Machine-learning estimates for possibly hypothetical materials (not simulated directly):

β-Al1.5In0.25Ga0.25O3/β-Al0.75In0.5Ga0.75O3 on β-Ga2O3(001) | an ML model of a dielectric-dependent hybrid+SOC (remark: this method failed a lab check) | valence band step from the second layer to the first layer -0.41 eV
β-Al0.75Ga1.25O3/β-Al1.25In0.5Ga0.25O3 on β-Ga2O3(−201) | an ML model of a dielectric-dependent hybrid+SOC (remark: this method failed a lab check) | valence band step from the second layer to the first layer -0.22 eV
junction between β-In₀.₂₅Ga₁.₇₅O₃ and β-AlIn₀.₅Ga₀.₅O₃, coherently strained to (001)-oriented β-Al₀.₂₅In₀.₅Ga₁.₂₅O₃ | an ML model of a dielectric-dependent hybrid+SOC (remark: this method failed a lab check) | valence band step from the second layer to the first layer 0.08 eV
junction between K₀.₅Na₀.₅Ta₀.₇₅Nb₀.₂₅O₃ and BaZrO₃, coherently strained to (001)-oriented BiAl₀.₂₅Sc₀.₇₅O₃ | an ML model of a dielectric-dependent hybrid+SOC (remark: this method failed a lab check) | valence band step from the second layer to the first layer 0.19 eV
junction between La₀.₅Bi₀.₅Al₀.₅Lu₀.₅O₃ and BiAl₀.₅Y₀.₅O₃, coherently strained to (001)-oriented Ba₀.₅Sr₀.₅TiO₃ | an ML model of a dielectric-dependent hybrid+SOC (remark: this method failed a lab check) | valence band step from the second layer to the first layer 0.10 eV
junction between BaHf₀.₅Sn₀.₅O₃ and BaSnO₃, coherently strained to (001)-oriented Y₀.₅Bi₀.₅ScO₃ | an ML model of a dielectric-dependent hybrid+SOC (remark: this method failed a lab check) | valence band step from the second layer to the first layer 0.12 eV
junction between K₀.₅Ag₀.₅TaO₃ and NaSbO₃, coherently strained to (001)-oriented BaTi₀.₅Ge₀.₅O₃ | an ML model of a dielectric-dependent hybrid+SOC (remark: this method failed a lab check) | valence band step from the second layer to the first layer 0.82 eV
KTaO3/Ba0.5Sr0.5Hf0.25Ti0.75O3 on Ba0.5Sr0.5TiO3(001) | an ML model of a dielectric-dependent hybrid+SOC (remark: this method failed a lab check) | valence band step from the second layer to the first layer -0.27 eV